- HfInScO5 (Pnma): ML-r2SCAN+rVV10 predicted band gap 3.10 eV
- W6Ru4Sn2Al3 (P3m1): ML-DFT-r2SCAN bulk elastic modulus 230 GPa
- Fe (110)/TaN-terminated Ta2N (10−11): ML-r2SCAN+rVV10 (remark: this method failed a lab check) reversible work per unit area to separate the interface into two free surfaces 3.47 J/m^2
- Li (110)/C49-type TiSi2 (001): ML-r2SCAN+rVV10 (remark: this method failed a lab check) reversible work per unit area to separate the interface into two free surfaces 1.91 J/m^2
- a-In71Sb29: ML-r2SCAN+rVV10 (remark: a learned potential made the glass) ΔE_form 0.02 eV atom⁻¹
- non-crystalline Al0.44Mg0.3Zn0.22In0.04O1.24: ML-DFT-r2SCAN (remark: a learned potential made the glass) static relative permittivity 9.8
- PtMg2Y(112) slab (Cmcm): ML-DFT-r2SCAN surface formation energy 1.09 J/m^2
- Sb6O13 (P21/m), neutral antimony vacancy defect, Sb-rich: ML-DFT-r2SCAN formation energy 6.78 eV
- TaRb7S6 (Pc), substitutional zirconium on the tantalum site, in the growth that favours it most: ML-r2SCAN with HSE06 band edges (remark: further charges may be stable) defect formation energy E^f for a mid-gap Fermi level 0.08 eV
- C10H11CrO3 (P21/m): ML-r2SCAN+rVV10 electron band mass 9.5 mₑ
- Be2Cd2GeS6 (Cc), temperature: 300: ML-r2SCAN+rVV10 directionally averaged lattice thermal conductivity κl at 300 K for a monoisotopic composition (Peierls–Boltzmann equation, r2SCAN) 4.1 W m-1 K-1
- non-crystalline B0.48Hf0.32Si0.2O1.76: ML-r2SCAN+rVV10 (remark: a learned potential made the glass) elastic modulus (E) 68 GPa